Neural-network predictions for materials that may not exist (not calculations).

At the ML-DFT-r2SCAN level, the (010) facet of KAlO$_{2}$(PO$_{4}$)·H$_{2}$O (No. 14) shows a surface energy of 0.41 J/m².
At the ML-r2SCAN+rVV10 level, the (001) surface of EuB2S4 (P21/c) shows an ionization potential of 3.93 eV.
According to an ML model of the study of adsorption in HSE06+D4 (starting from r2SCAN's structures), the (10-11) surface of Mo3Te4 (R-3) has an adsorption energy of NH3 by HSE06+D4 of -1.21 eV.
At the ML-DFT-r2SCAN level, CaLa$_{2}$NiSr$_{4}$ (No. 146) shows a plasma frequency of 1.34 eV.
According to ML-DFT-HSE06, O$_{7}$Ti$_{2}$Zn$_{3}$ (No. 42) has an estimated band gap of 4.10 eV.
At the ML-DFT-r2SCAN level, Cd$_{2}$RuSb (No. 136) shows a formation energy of -0.08 eV per atom.
At the ML-r2SCAN+U+rVV10 level, Co$_{3}$O$_{45}$P$_{10}$V$_{5}$ (No. 44) shows an estimated band gap of 0.31 eV.
At the ML-r2SCAN with HSE06 band edges level, Ge on P's site in RuP2 (Pnnm) (in the growth that favours it most) (remark: further charges may be stable) shows a formation energy with Fermi level in mid gap of 0.92 eV.
According to an ML model of a learned potential, amorphous Y51Si34Al15 oxynitride with 20% N has a density of 4.15 g/cm³.
At the ML-DFT-HSE06 level, substitutional S on the As site (S$_{\mathrm{As}}$) in As$_{4}$Mg (No. 92) (remark: further charges may be stable) shows a transition level above valence band (+1/0) of 1.01 eV.
At the ML-DFT-r2SCAN level, BrCo4Ga3 (R-3m) shows a shear modulus of 34.0 GPa.
At the ML-r2SCAN+rVV10 level, La$_{2}$O$_{2}$Te(103) deposited on BaLiAs(0001) (P6$_{3}$/mmc) (remark: this method failed a lab check) shows a work of separation of 0.68 J/m².
According to ML-r2SCAN+rVV10 with HSE06 band edges, P-6m2 NbN(10-10) on I222 Ag2BaSnS4(010) (remark: this method failed a lab check) has an electron barrier of 1.12 eV.
At the ML-r2SCAN+rVV10 with HSE06 band edges level, FePt(001) deposited on Pr$_{2}$O$_{2}$Te(102) (remark: this method failed a lab check; 4f levels left out) shows an electron barrier of 1.01 eV.
According to ML-DFT-r2SCAN, the (112) surface of HfO(CO3) (P-1) (from the bulk band edges) has an ionization potential of 7.84 eV.
At the ML-DFT-r2SCAN level, ClLi$_{7}$N$_{2}$ (No. 160) shows a hole mass of 3.6 m_e.